Estimated by a model fitted to DFT

| Formula | Space group | System | Theory | Remark | Result |
|---|---|---|---|---|---|
| wurtzite GaN | P63mc | Ge on Ga's site next to interstitial Fe | surrogate hybrid DFT (HSE06) | shallow levels aren't counted | transition level ε(+2/+3) measured from the VBM 0.34 eV |
| monoclinic HfO2 | P21/c | Ag on Hf's site next to Mg on Hf's site | ML-hybrid DFT (HSE06) | - | binding energy ((Ag_Hf–Mg_Hf)[−1] formed from Ag_Hf[−1] + Mg_Hf[0], positive means attraction) 1.06 eV |
| θ-aluminium oxide | - | interstitial antimony (Sb_i) diffusion, q=+1 | estimated DFT (r2SCAN) | - | migration barrier 0.46 eV |
| β-silicon carbide | - | carbon-sodium pair (C_Si–Na_Si) | estimated hybrid DFT (HSE06) | - | binding energy ((C_Si–Na_Si)[−2] formed from C_Si[0] + Na_Si[−2], positive means attraction) 0.74 eV |
| aluminum nitride (AlN) | - | carbon-carbon pair (C_N–C_i) | ML-estimated hybrid DFT (HSE06) | shallow levels aren't counted | transition level ε(+1/+3) measured from the VBM 1.25 eV |
| monoclinic zirconium oxide | - | carbon-vacancy pair (C_O–V_Zr) | surrogate hybrid DFT (HSE06) | shallow levels aren't counted | transition level ε(−6/−2) measured from the VBM 4.26 eV |
| zinc-blende boron nitride | - | interstitial ruthenium (Ru_i) diffusion, q=+2 | ML-predicted DFT (r2SCAN) | - | migration barrier 2.96 eV |
| gallium(III) arsenide (GaAs) | - | sulfur-strontium pair (S_As–Sr_Ga) | ML-predicted hybrid DFT (HSE06) | - | binding energy ((S_As–Sr_Ga)[0] formed from S_As[+1] + Sr_Ga[−1], positive means attraction) 0.88 eV |
| HZO (HfZrO4) | Pc | scandium-zirconium pair (Sc_Hf–Zr_O), atomically ordered alloy | ML-estimated hybrid DFT (HSE06) | shallow levels aren't counted | transition level ε(+1/+3) measured from the VBM 3.36 eV |
| Ge | Fd-3m | Ti migration by the interstitial mechanism, diamond-cubic, charge 0 | ML-predicted DFT (r2SCAN) | - | migration barrier 1.22 eV |
| zircon-type hafnium orthosilicate | - | interstitial argon (Ar_i) diffusion, q=0 | ML-estimated hybrid DFT (HSE06) | - | migration barrier 0.22 eV |
| IGZO (InGaZnO4) | P2/m | calcium-manganese pair (Ca_In–Mn_i), atomically ordered alloy | ML-estimated hybrid DFT (HSE06) | - | binding energy ((Ca_In–Mn_i)[+2] formed from Ca_In[−1] + Mn_i[+3], positive means attraction) 1.62 eV |
| 2H-molybdenum(IV) sulfide | - | rhenium-titanium pair (Re_Mo–Ti_Mo) | ML-predicted hybrid DFT (HSE06) | - | binding energy (E_F at the VBM, positive means attraction) 0.27 eV |